Machine-learning estimates, not calculations

[ML-HSE06] monoclinic HfO2 (space group P21/c), Mg atom occupying a Hf site paired with substitutional P on the Hf sublattice: pair binding energy at total charge -1 = 0.96 eV
[ML-predicted HSE06] alpha-quartz SiO2 (space group P3221), interstitial Cu atom with the Cu interstitial as its nearest neighbour: fixed-charge binding energy (q = +3) = -1.39 eV
[ML-predicted HSE06] rhombohedral perovskite LaAlO3, 1NN complex of As occupying one La site with one C atom in an interstitial position (remark: shallow levels aren't counted): ε(+1/0) above the valence band maximum = 2.81 eV
[ML-HSE06] monoclinic ZrO2, nearest-neighbour configuration of a single Ti atom replacing Zr and substitutional Cu on the Zr site (remark: shallow levels aren't counted): -1/-2 ionization level above the VBM = 1.99 eV
[ML-HSE06] hexagonal La2O3, Se_O-O_i pair: binding energy of the neutral pair = 0.87 eV
[ML-estimated HSE06] theta-Al2O3, Na_Al-Sb_Al complex: binding energy (positive if they attract) (Fermi level at the valence band's top) = 0 eV
[surrogate HSE06] 4H-SiC (space group P63mc), hafnium at a silicon site paired with substitutional selenium on the silicon sublattice: binding energy of the pair in charge state 0 = 0.4 eV
[surrogate HSE06] rutile SnO2, nearest-neighbor pair of a Ni interstitial and a Mn atom occupying a Sn site (remark: shallow levels aren't counted): +3/+2 level below the conduction band minimum = 2.52 eV
[ML-predicted HSE06] wurtzite GaN, extra O atom between lattice sites immediately neighbouring the Al_Ga substitutional defect: binding energy when E_F lies at the valence band's top = 0.27 eV
[ML-HSE06] 2H-WS2 (space group P63/mmc), nearest-neighbour pair of a single Mn interstitial and a single F atom replacing S (remark: shallow levels aren't counted): transition level above valence band (+1/0) = 1.04 eV
[ML-predicted HSE06] wurtzite ZnO (space group P63mc), N at an O site paired with an O_i interstitial: binding energy (positive if they attract) (N_O(+3) + O_i(0) → N_O–O_i(+3)) = 1.71 eV
[ML-estimated HSE06 hybrid DFT] CuAu-type In0.5Ga0.5As, S substituting for As paired with a vanadium interstitial defect, an ordered alloy: binding energy (EF at the VBM, energy released on pairing) = -0.62 eV
[ML-predicted HSE06] SiGe, ordered as zinc blende (the real alloy is random), vacancy left by a missing Ge atom next to the Sc_Ge substitutional defect (remark: shallow levels aren't counted): thermodynamic 0/-1 level above the valence band = 0.16 eV
[estimated HSE06] wurtzite AlN (space group P63mc), vacant nitrogen site next to a potassium atom at an interstitial site (remark: shallow levels aren't counted): transition level above valence band (+4/+2) = 0.36 eV
[ML-HSE06] 2H-MoS2 (space group P63/mmc), Mg at a site normally held by Mo paired with a single N interstitial at nearest-neighbour distance (remark: shallow levels aren't counted): ε(0/-1) measured down from the conduction band edge = 1.13 eV
[ML-HSE06] beta-Ga2O3 (space group C2/m), Re_Ga-S_O complex (remark: shallow levels aren't counted): transition level for +4/+3 relative to the VBM = 1.03 eV
[estimated HSE06] InGaZnO4 (space group P2/m), Y at a site normally held by In in the first coordination shell of substitutional Ga on the Zn site, an ordered alloy: binding energy for E_F pinned at the conduction band's bottom = 0.04 eV
[ML-predicted HSE06] HfSiO4, interstitial Fe atom in charge state +2, zircon-type: hopping barrier for long-range diffusion = 0.67 eV
[estimated HSE06] zinc-blende GaAs (space group F-43m), La on Ga's site next to Sc on Ga's site: pair binding energy at total charge 0 = 0.01 eV
[ML-HSE06] diamond (C), O_C-C_i pair: binding energy (positive if they attract) (Fermi level at the conduction band's bottom) = 4.66 eV
[ML-HSE06] zinc-blende InP, Zr atom occupying an In site beside Mo at an In site (remark: shallow levels aren't counted): +3/+2 thermodynamic level (from VBM) = 0.15 eV
[ML-estimated HSE06] β-Si3N4 (space group P63/m), nearest-neighbor pair of phosphorus substituting for nitrogen and carbon substituting for silicon (remark: shallow levels aren't counted): ε(+2/0) above the valence band maximum = 1.18 eV
[ML-HSE06] GaSb-I, Br on Sb's site next to In on Ga's site: binding energy (Fermi level at mid-gap) = 0.25 eV
[surrogate r2SCAN] TiO2, F_O–V_O complex in charge state +3, anatase: migration barrier = 1.16 eV